Estimates, from a fitted model

For each compound: ML-estimated forbidden gap [eV]; ML-estimated T_m [kelvin]; ML-estimated total thermal conductivity [W/(m K)]
Cs0.94K0.06GdZnSe3 = 2.91 1495 0.86
CeTlGeSe4 = 1.71 1157 0.61
InHg4As4.4Br1.6 = 1.31 756 0.63
GdLa2IO4 = 4.48 2165 2.26
CuCdGeSe3 = 1.40 995 1.13
SmKAs2S7 = 2.26 872 0.87
CoFeSm3S7 = 0.91 1567 1.20
RuNb6O17 = 2.02 1666 2.49
Sm2RbAsO7 = 4.77 1764 1.64
Nb3Ca2CsS10 = 1.48 1369 0.86
orthorhombic CuCrBaS3 (Cmcm, No. 63) = 1.15 1390 1.00
monoclinic Ba2As1.3Bi0.7Se5 (P21, No. 4) = 1.23 1144 0.433
hexagonal Mo0.8W0.2S2 (P63/mmc, No. 194) = 1.94 1533 73
Bi2Te0.12S2.88 = 1.07 1015 0.70
In0.9Ga0.1As (F-43m) = 0.49 1139 8.7
orthorhombic La5P2S9Cl3 (Pbcm, No. 57) = 3.11 1402 1.24
Ag3Sb2Se7 = 1.02 720 0.394
Cd0.03Zn0.97Se = 2.61 1689 8.6
Gd0.9Eu0.1H3O3 = 5.56 956 2.75
Li2RbSbBr2.9I3.1 = 2.23 607 0.317
CuRb2I2Cl2 = 1.54 635 0.62
AlAs0.41Sb0.59 = 1.65 1441 21.4
H7Ru0.8C7Te0.2Cl5 = 2.10 467 2.35
CuNa2AsS3 = 2.05 759 0.83
Ni3V2Sm2Br2O10 = 2.09 1601 2.71
cubic In2FeS2.84Se1.16 (Fd-3m, No. 227) = 1.33 1342 1.82
PbSe0.97S0.03 = 0.23 1325 1.59
CsInSn2Se2.4S3.6 = 2.25 980 0.77
GaTb4SbSe9 = 1.51 1446 0.63
CuIn0.85Ge0.15O2 = 2.40 1564 3.79
CsYZnS3 = 3.32 1557 1.31
Rb2S2Se2O11 = 4.47 661 1.13